Calculated results with some random noise added

Substitutional Sc on the Ga site directly beside substitutional C on the Ga site in wurtzite GaN (space group P63mc) was studied in approximate HSE06, where its binding energy at E_F = the valence band's top equals 0.72 eV.
The Mg_Hf-S_O complex in monoclinic HfO2 (space group P21/c) was studied in approximate HSE06 (remark: Mg_Hf–S_O(+6) may not be converged; the host may rearrange around S_O(+6); S_O(+6) may not be converged), where its pair binding energy (Mg_Hf(0) + S_O(+6) → Mg_Hf–S_O(+6)) equals 3.57 eV.
Within approximate HSE06, the O vacancy beside substitutional Al on the Zr sublattice in Hf0.5Zr0.5O2 in hafnia's polar orthorhombic form, with Hf and Zr in alternate (001) planes is found to have a binding energy evaluated at the conduction band's bottom of -0.61 eV.
Within approximate HSE06, the O vacancy in the first coordination shell of an empty Al lattice site in theta-Al2O3 is found to have a binding energy (positive if they attract) (v_Al(0) + v_O(+2) → v_Al–v_O(+2)) of 1.73 eV.
Within approximate HSE06, a single Hf atom replacing Zr directly beside one Cl atom in place of a host O atom in m-ZrO2 is found to have a binding energy (attraction positive) for Cl_O(0) + Hf_Zr(0) → Cl_O–Hf_Zr(0) of 0.29 eV.
C at an O site paired with a F atom at an interstitial site in alpha-quartz SiO2 (space group P3221) was studied in approximate HSE06 (remark: C_O–F_i(-3) can rearrange into a lower defect; C_O–F_i(-3) may not be converged; C_O–F_i can rearrange into a lower defect; F_i can rearrange into a lower defect), where its binding energy when E_F lies at the conduction band's bottom equals -0.85 eV.
Within approximate HSE06, the 1NN complex of Sn at a site normally held by Ga with the S_As substitutional defect in zinc-blende GaAs is found to have a binding energy in the neutral charge state of 0.28 eV.
The gallium vacancy beside fluorine on the oxygen site in β-Ga2O3 was studied in approximate HSE06 (remark: v_Ga can rearrange into a lower defect), where its association energy for F_O(+1) + v_Ga(-1) → F_O–v_Ga(0) equals 1.58 eV.
Within approximate HSE06, a nearest-neighbor pair of B in place of one N atom and Al substituting for B in h-BN (space group P63/mmc) is found to have a binding energy for Al_B(0) + B_N(-1) → Al_B–B_N(-1) of 0.48 eV.
Substitutional B on the C sublattice paired with a Si vacancy in 4H-SiC was studied in approximate HSE06 (remark: B_C–v_Si(0) can rearrange into a lower defect; B_C–v_Si can rearrange into a lower defect; v_Si can rearrange into a lower defect), where its binding energy in the neutral charge state equals 2.24 eV.
A nearest-neighbor pair of an O atom at an interstitial site and Zr at an In site in bixbyite In2O3 was studied in approximate HSE06, where its fixed-charge binding energy (q = +1) equals 0.43 eV.
Within approximate HSE06, an empty S lattice site as a nearest neighbour of a single S vacancy in sphalerite (ZnS) is found to have a charge-conserving binding energy for v_S(0) + v_S(+2) → v_S–v_S(+2) of -0.07 eV.
The nearest-neighbour pair of the Cd-on-In substitution and Be occupying one In site in cubic InP (space group F-43m) was studied in approximate HSE06 (remark: the host may rearrange around Be_In–Cd_In(0)), where its fixed-charge binding energy (q = 0) equals 0.53 eV.
Within approximate HSE06, the nearest-neighbour configuration of Ti substituting for Al and Be on the Al sublattice in wurtzite AlN is found to have a fixed-charge binding energy for Be_Al(-1) + Ti_Al(-1) → Be_Al–Ti_Al(-2) of -0.05 eV.
Within approximate HSE06, As on the Si site paired with interstitial N in silicon is found to have a binding energy (positive if they attract) (As_Si(+1) + N_i(+1) → As_Si–N_i(+2)) of -0.11 eV.